Surrogate-model predictions

[ML-predicted HSE06] monoclinic HfO2 [P21/c], Fe on Hf's site next to Li on Hf's site: binding energy (positive if they attract) (Fe_Hf(-1) + Li_Hf(-3) → Fe_Hf–Li_Hf(-4)) = -0.43 eV
[ML-predicted HSE06] antiferrodistortive STO, Zr_Ti-Y_Sr associate: binding energy (positive if they attract) (Y_Sr(+1) + Zr_Ti(0) → Y_Sr–Zr_Ti(+1)) = -0.16 eV
[ML-predicted HSE06] HfZrO4 (HZO) [Pc], Ti_Hf-Na_Zr associate, modeled as an ordered alloy: binding energy (positive if they attract) (Na_Zr(0) + Ti_Hf(0) → Na_Zr–Ti_Hf(0)) = 0.5 eV
[estimated HSE06] c-silicon, Sr_Si-Se_Si associate: binding energy (positive if they attract) (Fermi level at mid-gap) = 2.18 eV
[estimated r²SCAN] SiO2 [P3221], Se migration by the vacancy mechanism, α-quartz, on O's site, paired with a vacancy of O, charge 0: migration barrier = 4.83 eV
[ML-estimated HSE06] A-type lanthana, K_i-N_O associate (remark: shallow levels aren't counted): transition level above valence band (0/-2) = 5.23 eV
[estimated HSE06] germanium-I, Zn_Ge-Sn_Ge associate (remark: shallow levels aren't counted): transition level above valence band (-1/-2) = 0.18 eV
[ML-predicted r²SCAN] CaF2 (calcium fluoride) [Fm-3m], Pd_i diffusion, fluorite-type, +1 charge state: migration barrier = 1.71 eV
[estimated HSE06] 4H-silicon carbide [P6_3mc], Sn_C-S_C associate: binding energy (positive if they attract) (Fermi level at the valence band's top) = -0.92 eV
[ML-predicted HSE06] ZB gallium arsenide, Ba_Ga-As_Ga associate: binding energy (positive if they attract) (As_Ga(+2) + Ba_Ga(-1) → As_Ga–Ba_Ga(+1)) = 0.9 eV
[surrogate HSE06] zinc-blende SiGe [F-43m], Cr_i-B_Si associate, modeled as an ordered alloy: binding energy (positive if they attract) (B_Si(-1) + Cr_i(+2) → B_Si–Cr_i(+1)) = 0.87 eV
[surrogate HSE06] wurtzite gallium nitride, Cl_i-O_N associate: binding energy (positive if they attract) (O_N(+1) + Cl_i(+1) → O_N–Cl_i(+2)) = -0.39 eV
[ML-estimated HSE06] C-type scandia, Co_i-C_O associate: binding energy (positive if they attract) (between neutral defects) = 3.28 eV
[ML-predicted r²SCAN] Y2O3 [Ia-3], B migration by the interstitial mechanism, bixbyite, charge +3: migration barrier = 2.04 eV
[surrogate HSE06] YOF (yttrium oxyfluoride) [R-3m], W_i diffusion, rhombohedral, +1 charge state: migration barrier = 1.54 eV
[ML-HSE06] 2H-tungsten diselenide, V_W-Mg_W associate: binding energy (positive if they attract) (Mg_W(0) + v_W(0) → Mg_W–v_W(0)) = 1.98 eV
[ML-r²SCAN] AlN (aluminum nitride) [P6_3mc], Sb_i diffusion, wurtzite, +1 charge state: migration barrier = 1.65 eV
[ML-estimated HSE06] CuAu-I ordered InGaAs2 [P-4m2], Br on As's site next to F on As's site, an ordered alloy: binding energy (positive if they attract) (between neutral defects) = 0.66 eV
[ML-estimated HSE06] 2H-MoS2 [P63/mmc], Ge on Mo's site next to Si on Mo's site (remark: shallow levels aren't counted): transition level below conduction band (0/-1) = 1.33 eV
[surrogate HSE06] Si2N2O (disilicon dinitride oxide) [Cmc2_1], Zr_Si-Si_N associate: binding energy (positive if they attract) (Si_N(-1) + Zr_Si(0) → Si_N–Zr_Si(-1)) = 0.05 eV
[estimated HSE06] cubic boron nitride, H_i-As_N associate: binding energy (positive if they attract) (As_N(0) + H_i(-1) → As_N–H_i(-1)) = 0.39 eV
[ML-predicted HSE06] sphalerite-type cadmium telluride, complex formed by vanadium at an interstitial site and a niobium atom occupying a cadmium lattice site: binding energy (positive if they attract) (between neutral defects) = 0.36 eV
[estimated HSE06] HfSiO4 (hafnium silicate) [I4_1/amd], V_Si-V_O associate (remark: shallow levels aren't counted): transition level above valence band (+2/+1) = 1.51 eV
[estimated HSE06] hexagonal germania, Cl_i-F_O associate: binding energy (positive if they attract) (between neutral defects) = 3.63 eV